Estimates from a network trained on simulations for known or invented materials (not first-principles results).

V_Ca migration in orthorhombic Ca2SnO4 [Imma, orthorhombic] (ion charge: 2, path: the easiest) was studied in ML-HSE06 on a learned potential's paths, where its migration energy barrier equals 0.67 eV.
SiAlSrOx glass (Si:Al:Sr = 77:16:7) was studied in ML-DFT (r2SCAN) (remark: a learned potential made the glass), where its static dielectric constant equals 4.93.
Within ML-r2SCAN with HSE06 band edges, the CdS(10-10)–LaOs2 interface (remark: this method failed a lab check) is found to have a Schottky barrier to the conduction band of -0.21 eV.
amorphous Ge24S76 was studied in ML-r2SCAN+rVV10 (remark: a learned potential made the glass), where its energy of formation equals -0.18 eV/atom.
4H-SiC covered by Ga0.7La0.3O1.5 was studied in ML-r2SCAN with hybrid band edges (remark: a learned potential made the glass; this method failed a lab check), where its conduction-band offset ΔE_c (insulator relative to the semiconductor) equals -0.32 eV.
AlZrHfYOx glass (Al:Zr:Hf:Y = 44:39:13:4) was studied in ML-DFT (r2SCAN) (remark: a learned potential made the glass), where its static dielectric constant equals 16.4.
Within ML-r2SCAN+rVV10, BaAgCuSiSe4 [I-4] is found to have a predicted energy gap of 0.88 eV.
Within ML-r2SCAN with HSE06 band edges, Be_B in rhombohedral Sr6CaZr(BO3)6 [R-3, rhombohedral] (remark: further charges may be stable) is found to have an acceptor ionization energy (0/-1) of 1.46 eV.